# A fitted model's guesses for materials that may not exist (not first-principles results)

| Compound | Symmetry | Theory | Bulk modulus [GPa] |
|---|---|---|---|
| V15AgC8 | Cm | ML-r2SCAN | 221 |
| Pt4InSn | C2/m | ML-r2SCAN | 181 |
| Ti4HfC4 | I4/m | ML-r2SCAN | 210 |
| Sc17AlMo3O36 | P1 | ML-r2SCAN+rVV10 | 176 |
| Hf2V5Ni3 | R-3m | ML-r2SCAN | 166 |
| GaAl2Te3 | C2/m | ML-r2SCAN | 16 |
| RbCuHfTe3 | Cmcm | ML-r2SCAN+rVV10 | 32 |
| Ba2Au3AgSn4 | P-4m2 | ML-r2SCAN | 64 |
| Mg3AsO | P-421c | ML-r2SCAN | 74 |
| Mg2PdIn8 | P4/mmm | ML-r2SCAN | 52 |
| Ba7MgAu3 | Cm | ML-r2SCAN+rVV10 | 15 |
| BiGaS3 | P21/c | ML-r2SCAN+rVV10 | 30 |